Surrogate-model predictions

Compound  Symmetry  Case  Method  Result
BN  F-43m  vanadium interstitial adjacent to a substitutional C impurity at the B site  ML-HSE06  binding energy (positive if they attract) (C_B(-1) + vanadium_i(-1) → C_B–vanadium_i(-2)) 2.77 eV
bixbyite Sc2O3  -  Cl_i-Cu_i complex  estimated HSE06  reaction energy gain for Cl_i(-1) + Cu_i(-1) → Cl_i–Cu_i(-2) 0.44 eV